Neural-network predictions for possibly hypothetical materials (not simulated directly).

- non-crystalline SiMgInOx (Si:Mg:In = 87:10:3): ML-r²SCAN+rVV10 (remark: a learned potential made the glass) formation energy -2.9 eV/atom
- amorphous La59Nb27C14: ML-DFT (r2SCAN) (remark: a learned potential made the glass) formation energy 0.1 eV/atom
- amorphous Fe0.55Y0.28B0.17: ML-DFT (r2SCAN) (remark: a learned potential made the glass) formation energy 0.1 eV/atom
- amorphous Si0.68W0.17Zr0.15O2.17: ML-r²SCAN+rVV10 (remark: a learned potential made the glass) formation energy -2.9 eV/atom
- amorphous Ta0.44Hf0.26La0.21Sr0.09O2.02: ML-r²SCAN+rVV10 (remark: a learned potential made the glass) formation energy -3.4 eV/atom
- amorphous Zn0.5Hf0.34Ga0.16O1.42: ML-r²SCAN+rVV10 (remark: a learned potential made the glass) formation energy -2.5 eV/atom
- amorphous Ge0.9Zr0.1Ox: ML-r²SCAN+rVV10 (remark: a learned potential made the glass) formation energy -1.9 eV/atom
- amorphous Zn0.53Si0.31Al0.16O1.39: ML-r²SCAN+rVV10 (remark: a learned potential made the glass) formation energy -2.4 eV/atom